# Neural-network predictions for possibly hypothetical materials (not simulated directly)

- rhombohedral SrSc2ZrO6 (R3): ML-r2SCAN meta-GGA hole mass 4.3 m_e
- Ni(100)/1L-α-In2Se3 (tetrahedral In down) junction: ML-r²SCAN+rVV10 with HSE06 band edges (remark: this method failed a lab check) electron barrier 0.23 eV
- monoclinic Ba2UZrO6 (C2/m): ML-HSE06 hybrid DFT predicted band gap 2.55 eV
- Ba2TiO4 (P21/c), F on O's site: ML-r²SCAN with HSE06 band edges (remark: further charges may be stable) transition level above valence band (+1/0) 4.54 eV